Estimated by a model fitted to DFT

When Nb on Zr's site next to Si on O's site in monoclinic ZrO2 (P21/c) is calculated with ML-predicted HSE (remark: shallow levels aren't counted), the double acceptor level (−2/−1) above E$_{v}$ is 4.54 eV.

When Al on Hf's site next to Mn on Hf's site in HfO2 (Pca21) is calculated with surrogate HSE (remark: shallow levels aren't counted), the transition level (−4/−3) below E$_{c}$ is 1.1 eV.

We ran surrogate HSE on the ($\mathrm{Hf_{Al}}$–$\mathrm{P_{Al}}$) defect complex in sapphire (aluminium oxide) and found that its E$_{bind}$ (positive means attraction) for E$_{F}$ at midgap is -0.38 eV.

We ran surrogate HSE on Mo on C's site next to O on C's site in 4H-SiC (P63mc) and found that its E$_{bind}$ (positive means attraction) for neutral pair from neutral constituents is 1.28 eV.

When S on O's site next to Zr on Ge's site in alpha-quartz GeO2 (P3121) is calculated with estimated HSE, the E$_{bind}$ (positive means attraction) for neutral pair from neutral constituents is -0.19 eV.

We ran ML-estimated HSE on the ($\mathrm{In_{O}}$–$\mathrm{Fe_{i}}$) defect complex in bixbyite indium sesquioxide and found that its E$_{bind}$ (positive means attraction) for Fermi level at the host's own trapped hole's level is -2.79 eV.

We ran surrogate HSE on the ($\mathrm{O_{Si}}$–$\mathrm{Ni_{i}}$) defect complex in diamond cubic silicon (remark: shallow levels aren't counted) and found that its double donor level (+1/+2) above E$_{v}$ is 0.08 eV.

When Nb migration by the interstitial mechanism in GaN (P63mc) (wurtzite, charge +3) is calculated with ML-predicted HSE, the migration barrier is 1.69 eV.

We ran ML-predicted HSE on the ($\mathrm{P_{Al}}$–$\mathrm{Ti_{Al}}$) defect complex in w-aluminum nitride (remark: shallow levels aren't counted) and found that its triple acceptor level (−3/−2) above E$_{v}$ is 5.52 eV.

We ran ML-predicted HSE on the ($\mathrm{Si_{Hf}}$–$\mathrm{Cr_{i}}$) defect complex in monoclinic HfZrO$_{4}$ (HZO) (Pc) (chemically ordered alloy) and found that its E$_{bind}$ (positive means attraction) for neutral pair from neutral constituents is 1.21 eV.